Approximate values: calculated results with some random noise added.

The entry for Mo0.25W0.75Se2 on PtSe2 (remark: this method failed a lab check: barrier for holes) records the approximate r2SCAN+rVV10 with HSE06 band edges valence band lineup (PtSe2 measured from Mo0.25W0.75Se2) as -0.2 eV.
Evaluating the valence band lineup (AlAs measured from Al0.0625Ga0.9375As) for the AlAs/AlGaAs (Al content 6.25%) heterojunction (substrate: GaAs(001)) with approximate HSE06 + spin-orbit coupling gives about -0.44 eV.
Entry for Sn hopping between interstitial positions in C (carbon) (Fd-3m, diamond-cubic, charge state +2) (remark: r2SCAN's barrier changed by -0.55 eV from the smaller supercell to the larger, so it may not be converged in the cell's size; In r2SCAN a form with the displaced host atom further from the guest, or the host further rearranged, lies up to 0.5 eV below the lowest compact form): approximate HSE06 migration barrier for 3D percolation = about 4.13 eV.
Property: valence band lineup (AlAs0.75Sb0.25 measured from Ge); system: the AlAsSb (Sb content 25%)/Ge heterojunction (substrate: ZnSe0.9375Te0.0625(110)); approximate HSE06 + spin-orbit coupling value: -0.6 eV.
For the Sn_Hf–N_O complex in monoclinic hafnium oxide (P21/c), we find the approximate HSE06 metastable (-1/-2) CTL below the CBM to be about 0.4 eV.
Approximate r2SCAN puts the E_seg,min for Au solute in Ag at 750 K at about -0.10 eV.
The table lists the approximate HSE06 + spin-orbit coupling electron SBH shift for substitutional S on Si site 1, coordinated by 2 Ti and 3 Si, on the film side of the interface between Si and amorphous Ti0.50Si0.50 (wide sample 3) as 0.02 eV.
With exchange and correlation described by approximate r2SCAN, the E_rel (As site, GaAs atomic layer 2, main interface site = 0) for P replacing As at the interface between Al0.25Ga0.75As and the GaAs(001) substrate (incorporated dose: 1.56x10^14 at/cm2) is 0.02 eV.
[approximate r2SCAN] The binding energy Eb for (Be_Ga–Zn_Ga)[-2] from Be_Ga[-1] + Zn_Ga[-1] (positive = bound) for the Zn_Ga–Be_Ga complex in zincblende gallium antimonide (F-43m) is about -0.7 eV.
As for the trigonal GeO2(10-10)/hexagonal MoS2(0001) interface, the valence band lineup (GeO2 measured from MoS2) with approximate r2SCAN+rVV10 with HSE06 band edges comes out at -2.6 eV.
This section concerns the H_i–V_Zn complex in zincblende zinc telluride, whose (0/-1) CTL below the CBM in approximate HSE06 is 2.3 eV.
The approximate r2SCAN number for the upper-bound migration barrier for 3D percolation of Si hopping between interstitial positions in WSe2 (tungsten diselenide) (P63/mmc, bulk 2H, charge state 0) is about 1.49 eV.
For the per-defect segregation energy of a Σ9(114) grain boundary in Mo with substitutional S at the loose site, approximate r2SCAN (VASP, on a learned potential's structure, coarse mesh) yields -1.83 eV.
Evaluating the conduction band lineup (MoSTe measured from WS2) for a MoSTe/WS2 van der Waals heterostructure with approximate r2SCAN+rVV10 with HSE06 band edges gives about 0.3 eV.
For the E_rel (Ge site, Si0.5Ge0.5 atomic layer 2, main interface site = 0) of substitutional Te on Ge or Si sites at the Si0.5Ge0.5/Si(110) interface (incorporated dose: 1.19x10^14 at/cm2) (remark: the alloy is an ordered stand-in), approximate HSE06 yields about 0.09 eV.
Within the approximate HSE06 approximation, the binding energy Eb for neutral defects (positive = bound) for the Sn_In–Sn_In complex in cubic indium phosphide (F-43m) takes the value about -0.5 eV.
Property: binding energy Eb for neutral defects (positive = bound); system: the V_Ga–Be_Ga complex in cubic gallium arsenide (remark: Be_Ga–v_Ga(0) can rearrange into a lower defect; the host may rearrange around Be_Ga–v_Ga(0); Be_Ga–v_Ga can rearrange into a lower defect; v_Ga can rearrange into a lower defect); approximate HSE06 value: 0.59 eV.
